Machine-learning estimates for real and hypothetical materials (not calculations).

Q: What does ML-r²SCAN give for Co2MnV (P4/mmm)?
A: The resistivity times mean free path is 11 ×10⁻¹⁶ Ω m².

Q: What does ML-r²SCAN with HSE06 band edges give for Ca5Ag3 on GaN(000-1) (remark: this method failed a lab check)?
A: The hole barrier is 2.2 eV.

Q: What does ML-r²SCAN+rVV10 and HSE06 give for Cs2F5IrO (Cmcm)?
A: The birefringence is 0.08.

Task: estimate the ML-r²SCAN result for BeCd10Ge2P10 (P1).
Answer: largest clamped film e31f 0.16 C/m²